Machine-learning estimates, not calculations

[ML-r²SCAN+rVV10] Fm-3m Th(111) on F-43m NiMnSb(100): work of separation = 3.15 J/m²
[ML-r²SCAN+rVV10] P4/nmm BiOF(001) on Fm-3m SrS(100): work of separation = 0.61 J/m²
[ML-r²SCAN+rVV10] cubic Tl2PtCl6(111) on top of trigonal SnSe2(0001): work of separation = 0.26 J/m²
[ML-r²SCAN+rVV10] monoclinic BiO2(100) on top of trigonal GeO2(10-10): work of separation = 1.52 J/m²
[ML-r²SCAN+rVV10] face-centered cubic Rh(111) on top of cubic CdF2(111) (remark: this method failed a lab check: work of separation): work of separation = 0.91 J/m²
[ML-r²SCAN+rVV10] Fm-3m ScB12(100) on Fm-3m LaBi(100): work of separation = 1.6 J/m²
[ML-r²SCAN+rVV10] Ce(111) on YVO4(100) (zircon structure) (remark: this method failed a lab check: a work of adhesion's change between two substrates): work of separation = 1.76 J/m²
[ML-r²SCAN+rVV10] face-centered cubic Al(100) on top of hexagonal Nb3S4(10-10): work of separation = 1.69 J/m²
[ML-r²SCAN+rVV10] orthorhombic Cu2GeTe3(010) on top of cubic ZnAl2O4(100) (remark: this method failed a lab check: work of separation): work of separation = 1.09 J/m²
[ML-r²SCAN+rVV10] Al3Sc(111) bonded to Si-ended La2SiO5(010) (remark: this method failed a lab check: a work of adhesion's change between two substrates): work of separation = 0.97 J/m²
[ML-r²SCAN+rVV10] cubic FeNi3(110) on top of hexagonal Nb5N6(10-12): work of separation = 3.33 J/m²
[ML-r²SCAN+rVV10] tetragonal Cu2ZnSnSe4(100) on top of cubic CeO2(110): work of separation = 0.35 J/m²